Surrogate-model predictions

P63/mmc Be(10-11) on Fm-3m LaH2(111) by estimated r²SCAN+rVV10 → work of separation 1.87 J/m²
cubic ZrMo₂(111)/orthorhombic Al₄CO₄(110) interface by estimated r²SCAN+rVV10 (remark: this method failed a lab check: work of separation) → work of separation 2.21 J/m²
antifluorite Rh₂P(111)/orthorhombic YSi(111) interface by estimated r²SCAN+rVV10 → work of separation 2.86 J/m²
CuPd(110) on top of SiC(101̄0) (4H structure) by estimated r²SCAN+rVV10 (remark: this method failed its lab check) → work of separation 3.14 J/m²
orthorhombic antiperovskite Sr₃SiO(010)/cubic Lu₂Ti₂O₇(100) interface by estimated r²SCAN+rVV10 → work of separation 2.25 J/m²
cubic FeS₂(100)/orthorhombic InPO₄(011) interface by estimated r²SCAN+rVV10 → work of separation 0.85 J/m²
cubic FeCo(110)/hexagonal K₃Sb(101̄0) interface by estimated r²SCAN+rVV10 (remark: this method failed a lab check: work of separation) → work of separation 0.89 J/m²
orthorhombic AuSn₄(110)/monoclinic ZnWO₄(111) interface by estimated r²SCAN+rVV10 (remark: this method failed a lab check: work of separation) → work of separation 0.43 J/m²
ε-Cu₁₅Si₄(110)/orthorhombic BaPd(010) interface by estimated r²SCAN+rVV10 → work of separation 1.93 J/m²
P-3m1 TiTe2(0001) on Fm-3m Rh2P(111) by estimated r²SCAN+rVV10 → work of separation 1.46 J/m²
ε-Cu₁₅Si₄(100)/tetragonal HgI₂(001) interface by estimated r²SCAN+rVV10 (remark: this method failed a lab check: work of separation) → work of separation 0.8 J/m²
tetragonal Pd₄Se(110)/tetragonal BaWO₄(001) interface by estimated r²SCAN+rVV10 (remark: this method failed a lab check: work of separation) → work of separation 0.84 J/m²
oP₁₀-CrB₄(101)/hexagonal Zr₅Ge₃(101̄0) interface by estimated r²SCAN+rVV10 → work of separation 3.83 J/m²
TaN(112̄0) [P6̄m2]/L12 ThRh₃(100) interface by estimated r²SCAN+rVV10 → work of separation 4.27 J/m²
monoclinic CuAl(001)/cubic ZnFe₂O₄(100) interface by estimated r²SCAN+rVV10 (remark: this method failed a lab check: work of separation) → work of separation 2.54 J/m²
Ce(001) on top of MgF₂(110) (rutile structure) by estimated r²SCAN+rVV10 (remark: this method failed a lab check: a work of adhesion's change between two substrates) → work of separation 0.83 J/m²
tetragonal TiAl₃(112)/C15 NdPt₂(110) interface by estimated r²SCAN+rVV10 → work of separation 3.41 J/m²
cubic HfRu(100)/orthorhombic Bi₂S₃(100) interface by estimated r²SCAN+rVV10 (remark: this method failed a lab check: work of separation) → work of separation 2.93 J/m²
monoclinic NbSe₃(001)/cubic ScAl₃(110) interface by estimated r²SCAN+rVV10 → work of separation 1.7 J/m²
Pm-3m LaZn(111) on Fm-3m Ir(111) by estimated r²SCAN+rVV10 → work of separation 3.62 J/m²
P63/mmc TiSe(10-10) on I4/mcm Cr5B3(001) by estimated r²SCAN+rVV10 → work of separation 3.5 J/m²
Pm-3m TiRe(110) on I-42d CdSnAs2(101) by estimated r²SCAN+rVV10 (remark: this method failed a lab check: work of separation) → work of separation 2.77 J/m²
F-43m LuNiSb(110) on Cmcm BaPdS2(110) by estimated r²SCAN+rVV10 → work of separation 1.65 J/m²
monoclinic Hf₂Te(100)/rhombohedral InF₃(101̄4) interface by estimated r²SCAN+rVV10 (remark: this method failed a lab check: work of separation) → work of separation 1.99 J/m²
bcc Cs(100)/A15 Cr₃Si(100) interface by estimated r²SCAN+rVV10 → work of separation 0.78 J/m²
Fm-3m Co2MnSn(100) on Pnma FeB(110) by estimated r²SCAN+rVV10 → work of separation 4.49 J/m²
skutterudite IrAs₃(100)/cubic KCl(100) interface by estimated r²SCAN+rVV10 → work of separation 0.22 J/m²
γ′-Cu₃Al(100)/fcc Co(111) interface by estimated r²SCAN+rVV10 → work of separation 4.12 J/m²
L12 HfIr₃(100)/monoclinic Bi₂In₄S₉(100) interface by estimated r²SCAN+rVV10 (remark: this method failed a lab check: work of separation) → work of separation 2.81 J/m²
P63mc GaN(11-20) on Pna21 CdP2(110) by estimated r²SCAN+rVV10 → work of separation 0.88 J/m²
cubic Fe(110)/tetragonal CdSnP₂(100) interface by estimated r²SCAN+rVV10 (remark: this method failed a lab check: work of separation) → work of separation 2.45 J/m²
Pm-3m Cu3Au(111) on I41/a BaAu2O4(110) by estimated r²SCAN+rVV10 (remark: this method failed a lab check: work of separation) → work of separation 1.63 J/m²